Surrogate-model predictions

- 3C-carborundum, migration of the In(Si)–Vac(Si) pair, q=+3: ML-predicted r2SCAN meta-GGA migration barrier 6.22 eV
- diamond-cubic elemental silicon, migration of the Cr interstitial, q=-1: ML-r2SCAN meta-GGA migration barrier 0.76 eV